Machine-learning estimates, not calculations

HfO2 [P21/c], As migration by the vacancy mechanism, monoclinic, on O's site, paired with a vacancy of O, charge -1 by surrogate HSE06 => migration barrier 3.35 eV
Al2O3 [C2/m], C migration by the interstitial mechanism, θ-phase, charge 0 by ML-r2SCAN => migration barrier 1.5 eV
4H-SiC, O_Si–V_Si complex with charge -2 by ML-r2SCAN => activation energy for migration 6.18 eV
orthorhombic YF3, interstitial Cr atom [+3] by ML-predicted r2SCAN => rate-limiting migration barrier 1.92 eV
BeO, W(i) in charge state +1, wurtzite by ML-estimated r2SCAN => migration barrier 1.55 eV
bulk hexagonal BN, Cr interstitial [+2] by ML-estimated HSE06 => migration energy 0.51 eV
SnO, Ag_i(+2), tetragonal by estimated r2SCAN => energy barrier for diffusion (excluding formation) 0.52 eV
diamond-cubic germanium, interstitial vanadium diffusion, q = +3 by ML-predicted r²SCAN => migration barrier 0.98 eV
wurtzite ZnO, F_i, q = +1 by estimated r2SCAN => activation energy for migration 1.23 eV
BAs [F-43m], Ge_B–V_B complex in the 0 charge state, zinc-blende by estimated HSE06 => activation energy for migration 4.22 eV
anatase TiO2, interstitial Co atoms carrying total charge +1 by ML-predicted r2SCAN => kinetic barrier to long-range diffusion 0.86 eV
AlAs, P_As with a neighbouring V_As in charge state +1, zinc-blende by ML-estimated r2SCAN => migration barrier 2.57 eV
hexagonal La2O3, Ta in interstitial configuration, q = +1 by ML-estimated r2SCAN => migration energy 1.39 eV
LiTaO3 [R3c], migration of interstitial Ru, rhombohedral, charge +4 by surrogate HSE06 => activation energy for migration 3.2 eV
GaSb, vacancy-assisted Sr on Ga sites (with V_Ga) in charge state -4, zinc-blende by ML-r2SCAN => migration barrier 2.23 eV
Y3Al5O12, 0 state of interstitially diffusing S, garnet by estimated r2SCAN => migration barrier 0.84 eV
LaAlO3, Ca interstitial [+2], rhombohedral by surrogate r2SCAN => migration enthalpy 1.38 eV
fcc Ag, substitutional Na on the Ag sublattice diffusing with a Ag vacancy by ML-r2SCAN => rate-limiting migration barrier 0.81 eV
ZrSiO4 [I41/amd], interstitial N atom [+1], zircon-type by ML-estimated r2SCAN => long-range migration barrier 1.92 eV
SiO2 [P3221], migration of interstitial Ga, α-quartz, charge -1 by estimated r2SCAN => migration energy 0.78 eV
GeO2, vacancy-mediated C_O (V_O partner), q = +2, α-quartz by ML-predicted r2SCAN => migration energy 2.62 eV
HfZrO4 [Pc], Sc_i in charge state +3, ordered ferroelectric by estimated r2SCAN => migration enthalpy 2.34 eV
GaN [P63mc], interstitial Re atoms [+3], wurtzite by surrogate HSE06 => migration barrier 1.46 eV
ZnSe, Ta_Zn-V_Zn pair with charge +1, zinc-blende by ML-estimated r2SCAN => hopping barrier for long-range diffusion 1.74 eV